Surrogate-model predictions

ML-HSE06 predicts that a single As atom replacing Ga and the Na-on-Ga substitution on neighbouring sites in zinc-blende GaAs in F-43m (remark: shallow levels aren't counted) has a distance of the 0/-1 level below the conduction band of 0.28 eV. ML-HSE06 predicts that the Fe_Al-Hf_Al pair in alpha-Al2O3 in R-3c (remark: shallow levels aren't counted) has a transition level above valence band (+2/+1) of 0.69 eV. ML-HSE06 predicts that Y at a B site beside a Cl_N substitution in cubic BN (remark: shallow levels aren't counted) has a +1/0 thermodynamic level (from VBM) of 4.78 eV. surrogate HSE06 predicts that the first-neighbour pair formed by Cl at an interstitial site and a single N interstitial in Ge-I has a charge-conserving binding energy for Cl_i(+1) + N_i(+1) → Cl_i–N_i(+2) of 0.87 eV. estimated HSE06 predicts that a Cr atom at an interstitial site beside a Pt_Si substitution in c-Si has a complex binding energy for total charge 0 of 1.33 eV. estimated HSE06 predicts that the nearest-neighbour configuration of substitutional F on the O site and the Mo-on-Ge substitution in quartz-type GeO2 has a binding energy at E_F = the host's own trapped hole's level of -1.01 eV. ML-estimated HSE06 gives the C_In-Ge_In complex in bixbyite In2O3 a binding energy for E_F pinned at mid-gap of 0.35 eV. ML-estimated HSE06 predicts that a complex of O at a Hf site and an extra, interstitial Be atom in HfZrO4 in Pc (an ordered alloy) (remark: shallow levels aren't counted) has a 0/-2 level relative to the VBM of 3.76 eV. estimated HSE06 gives the nearest-neighbour configuration of Mg on the In sublattice and the F interstitial in zinc-blende InP (remark: shallow levels aren't counted) a ε(0/-2) referenced to the valence band edge of 0.8 eV. estimated HSE06 predicts that a F atom at an interstitial site beside Zr at a Ga site in wurtzite GaN has a binding energy for E_F pinned at the conduction band's bottom of 1.04 eV. ML-predicted HSE06 gives As on Si's site next to S on O's site in orthorhombic Si2N2O (remark: shallow levels aren't counted) a transition level above valence band (-1/-3) of 6.11 eV. ML-HSE06 predicts that the Sr_Ca-Ca_i pair in fluorite CaF2 has an energy released by the reaction Sr_Ca(0) + Ca_i(+1) → Sr_Ca–Ca_i(+1) of 0.24 eV. estimated HSE06 gives Ta on the Ga sublattice in the first coordination shell of the Cu_Ga substitutional defect in β-Ga2O3 a binding energy for Cu_Ga(-2) + Ta_Ga(+2) → Cu_Ga–Ta_Ga(0) of 1.94 eV. ML-estimated HSE06 gives the first-neighbour pair formed by I substituting for O and substitutional Ca on the Sn site in rutile SnO2 in P42/mnm a pair binding energy (Ca_Sn(0) + I_O(+3) → Ca_Sn–I_O(+3)) of 3.29 eV. ML-predicted HSE06 gives Cu on interstitial sites carrying total charge 0 in SiC (4H) a long-range migration barrier of 1.33 eV. estimated r2SCAN gives interstitially diffusing Mo in the +2 charge state in LaAlO3 (rhombohedral) a diffusion barrier of 1.64 eV. ML-estimated HSE06 predicts that molybdenum substituting for hafnium paired with a tantalum atom occupying a hafnium site in ferroelectric orthorhombic HfO2 (remark: shallow levels aren't counted) has a thermodynamic charge transition level (-7/-8) from the valence band of 5.92 eV. surrogate r2SCAN gives Te(N) diffusing via V(N), q = +2 in AlN in P63mc (wurtzite) a migration enthalpy of 4.76 eV. ML-predicted r2SCAN gives Cl on interstitial sites in charge state -1 in Y2O3 in Ia-3 (bixbyite) a migration energy of 1.58 eV. ML-HSE06 gives a complex of a Fe atom occupying a Cu site and Ta replacing a Cu atom in cuprite Cu2O a pair binding energy for a Fermi level at the valence band's top of -0.83 eV. ML-estimated HSE06 predicts that a nearest-neighbor pair of Mg in place of one C atom and an Au_C substitution in diamond (remark: shallow levels aren't counted) has a -1/-2 level, VBM-referenced of 3.77 eV. ML-HSE06 predicts that the Lu-on-La substitution and a single H interstitial side by side in hexagonal La2O3 has a pair binding energy (Lu_La(0) + H_i(+1) → Lu_La–H_i(+1)) of 0.25 eV. estimated HSE06 gives gallium substituting for zirconium paired with an extra, interstitial copper atom in monoclinic ZrO2 in P21/c a pair binding energy (Ga_Zr(-1) + Cu_i(-1) + e⁻ → Ga_Zr–Cu_i(-3)) of 0.58 eV. surrogate HSE06 gives a Lu atom occupying a Sc site next to N replacing an O atom in bixbyite Sc2O3 (remark: shallow levels aren't counted) a 0/-1 ionization level above the VBM of 2.17 eV. surrogate HSE06 predicts that the nearest-neighbour pair of F at a site normally held by Sb and a single H interstitial in zinc-blende GaSb (remark: shallow levels aren't counted) has a +1/-1 ionization level above the VBM of 0.53 eV. ML-HSE06 predicts that the Na_Si-F_i complex in α-quartz SiO2 has an energy lowering upon pairing, Na_Si(-2) + F_i(-1) → Na_Si–F_i(-3) of -0.21 eV. surrogate HSE06 gives an interstitial F atom paired with P occupying one O site at nearest-neighbour distance in wurtzite ZnO a binding energy (positive if they attract) (P_O(+3) + F_i(+1) → P_O–F_i(+4)) of 3.28 eV. ML-HSE06 gives Br interstitial [+3] in YF3 (orthorhombic) a diffusion barrier of 1.64 eV. ML-HSE06 gives mobile interstitial Pt in the +2 charge state in CdTe in F-43m (zinc-blende) a rate-limiting migration barrier of 0.83 eV. ML-HSE06 predicts that the Al_Ge-Sb_Si complex in zinc-blende SiGe (an ordered alloy) has a binding energy for all-neutral constituents of 1.67 eV. ML-predicted HSE06 gives Te on As's site next to Ti on In's site in CuAu-I ordered InGaAs2 in P-4m2 (an ordered alloy) an equilibrium binding energy at the valence band's top of -0.37 eV. ML-predicted r2SCAN predicts that W migration by the interstitial mechanism in LiTaO3 in R3c (rhombohedral, charge +1) has an energy barrier for diffusion (excluding formation) of 2.06 eV.